Estimates, from a fitted model

Columns: ML-estimated bulk modulus [GPa]; ML-estimated atomic volume [Å³ per atom]; ML-estimated formation enthalpy [eV/atom]; ML-estimated Youngs modulus [GPa]; ML-estimated melting point [K]
potassium iron oxide K4Fe2O5, 48.5 17.26 -1.7 48.7 1232
lanthanum terbium manganese oxide La0.3Tb0.7MnO3.15, 160 11.67 -3.0 191 1990
Fe2Te2.56Se0.44, 43.3 21.1 -0.20 62 1143
Ho0.99Ce0.01Ir2, 213 17.56 -0.72 237 2397
intermetallic LaRh (Pm-3m), 80 23.0 -0.70 56 1487
Pr2Ge2O7 (Fd-3m), 209 11.82 -2.9 260 1782
Zn0.99Ni0.01P2O6, 77 11.61 -2.4 110 1115
copper mercury oxide CuHgO2, 71 13.20 -0.61 63 1126
Dy2O2Sb0.1Se0.9, 114 17.43 -3.4 147 2250
Cs2Al2CoGe2O9, 63 16.44 -2.4 76 1557
Al1.3Sb0.7Te3, 21.6 31.8 -0.41 33.4 923
CuICl, 20.6 26.7 -0.47 22.5 573
intermetallic Ru3Al, 247 13.73 -0.22 235 2079
tantalum tungsten boride Ta0.82W0.18B, 315 10.96 -0.77 541 3426
Ti0.9869Zr0.0201S2, 45.1 19.27 -1.5 68 1420
TlSbO2, 26.8 19.50 -1.2 37.7 915
Ba9Lu4Mg9O24, 108 14.75 -3.2 153 2030
IrB2, 311 9.13 -0.17 287 1765
silver copper oxide Ag2Cu6O7 (P4_2nm), 113 11.73 -0.67 61 1270
sodium lead oxide Na4PbO3, 40.0 16.52 -1.4 54 1065
calcium nickel arsenide Ca1.6Ni12.4As7, 145 13.59 -0.46 144 1393
sodium magnesium nitride NaMgN, 75 13.60 -0.54 122 1313
Sr3AlN3, 78 18.35 -1.0 98 1561
chromium palladium nitride Cr3Pd2N (P4_132), 215 12.20 -0.33 232 1570
potassium lanthanum molybdenum oxide KLaMo2O8, 65 14.85 -2.6 72 1442
VCoBRu, 289 10.65 -0.43 340 1815
Ca2InO3, 108 13.92 -2.7 158 1950
OsSb3, 110 23.7 -0.19 155 1415
Cr2GeO4, 133 11.15 -2.1 170 1740
neodymium chromium nickel antimonide NdCr0.94Ni0.06Sb3, 82 24.2 -0.61 87 1307
thulium magnesium arsenide TmMg9As7, 55 22.4 -0.8 86 1680
Sr2CaMg2(BiO4)2, 86 14.63 -2.5 122 1508